Task: estimate the ML-r2SCAN result for Ba2RaUO6 in R-3.
Answer: hole density of states mass 6.2 m_e

Task: estimate the ML-r2SCAN result for AlBrF2 in Cmcm.
Answer: hole density of states mass 4.2 m_e

Task: estimate the ML-r²SCAN+U result for Sr3Mn2O8 in R-3m.
Answer: hole density of states mass 7.1 m_e

Task: estimate the ML-r²SCAN+U result for ordered Cs0.5Rb0.5MgCl3 in Pna21.
Answer: hole density of states mass 7.2 m_e

Q: What does ML-r²SCAN+rVV10 give for C8H12O6Si2 in P21/c?
A: The hole density of states mass is 8.8 m_e.

Task: estimate the ML-r²SCAN+U result for NaCeCl4 in I41/amd.
Answer: hole density of states mass 24.5 m_e

Q: What does ML-r²SCAN+U give for FeV2O7 in P21?
A: The hole density of states mass is 6.1 m_e.

Q: What does ML-r2SCAN give for BaAcAlO4 in P21/m?
A: The hole density of states mass is 5.9 m_e.

Q: What does ML-r²SCAN+U give for AgSmCoTeO6 in P21?
A: The hole density of states mass is 7.0 m_e.

Task: estimate the ML-r²SCAN+rVV10 result for RbTlGeBr4 in I4mm.
Answer: hole density of states mass 0.49 m_e

Q: What does ML-r2SCAN give for La2Sc4Te9 in P-3c1?
A: The hole density of states mass is 0.59 m_e.

Q: What does ML-r²SCAN+rVV10 give for K2Rb2NaTlCl6 in P-1?
A: The hole density of states mass is 6.3 m_e.

Task: estimate the ML-r²SCAN+rVV10 result for Os3RuI6Cl2F8 in Pccm.
Answer: hole density of states mass 4.2 m_e

Task: estimate the ML-r2SCAN result for Ag3P11 in Cm.
Answer: hole density of states mass 0.59 m_e

Q: What does ML-r²SCAN+U give for CsSr2P20O32 in Pnnm?
A: The hole density of states mass is 5.7 m_e.

Q: What does ML-r²SCAN+rVV10 give for GaMoBr4 in Cmcm?
A: The hole density of states mass is 2.66 m_e.